compound	symmetry	method	integrated intensity of the strongest infrared absorption band [km/mol]
SnZrTe4	Cmc21	ML-r2SCAN+rVV10 and r2SCAN	250
CaRh2O4	Fd-3m	ML-r²SCAN	2818
YTlSe2	R-3m	ML-r2SCAN+rVV10 and r2SCAN	790
Sr2Cd9GeSe3S8O2	P21	ML-r2SCAN+rVV10 and r2SCAN	882